{"compound": "BaZn3Ge2Pd2Au5", "space_group": "Pmm2", "method": "ML-r²SCAN", "volume-normalized absorption cross section of a small nanosphere in water (700–1350 nm) [μm²/μm³]": 4.5}
{"compound": "Sc2MgZr5", "space_group": "Amm2", "method": "ML-r²SCAN", "volume-normalized absorption cross section of a small nanosphere in water (700–1350 nm) [μm²/μm³]": 4.5}
{"compound": "Zn6Ag2Sn", "space_group": "Immm", "method": "ML-r²SCAN", "volume-normalized absorption cross section of a small nanosphere in water (700–1350 nm) [μm²/μm³]": 1.8}
{"compound": "La15Al10Co6Au6", "space_group": "Cmmm", "method": "ML-r²SCAN", "volume-normalized absorption cross section of a small nanosphere in water (700–1350 nm) [μm²/μm³]": 5.2}
{"compound": "BaY2Pd4As4", "space_group": "Pmmm", "method": "ML-r²SCAN", "volume-normalized absorption cross section of a small nanosphere in water (700–1350 nm) [μm²/μm³]": 6.2}
{"compound": "SrZn5Al7", "space_group": "Imm2", "method": "ML-r²SCAN", "volume-normalized absorption cross section of a small nanosphere in water (700–1350 nm) [μm²/μm³]": 1.5}
{"compound": "Zn21Ge7Mo18C", "space_group": "Fmmm", "method": "ML-r²SCAN", "volume-normalized absorption cross section of a small nanosphere in water (700–1350 nm) [μm²/μm³]": 3.8}
{"compound": "Mg2CuPN", "space_group": "P21/m", "method": "ML-r²SCAN", "volume-normalized absorption cross section of a small nanosphere in water (700–1350 nm) [μm²/μm³]": 18}
{"compound": "ScPd2CuAl4", "space_group": "R-3m", "method": "ML-r²SCAN", "volume-normalized absorption cross section of a small nanosphere in water (700–1350 nm) [μm²/μm³]": 6.2}
{"compound": "Ti4PdBi", "space_group": "C2/m", "method": "ML-r²SCAN", "volume-normalized absorption cross section of a small nanosphere in water (700–1350 nm) [μm²/μm³]": 4.3}
{"compound": "RbCu2Sb2", "space_group": "I4/mmm", "method": "ML-r²SCAN", "volume-normalized absorption cross section of a small nanosphere in water (700–1350 nm) [μm²/μm³]": 10}
{"compound": "TiPdAlZn", "space_group": "Amm2", "method": "ML-r²SCAN", "volume-normalized absorption cross section of a small nanosphere in water (700–1350 nm) [μm²/μm³]": 4.7}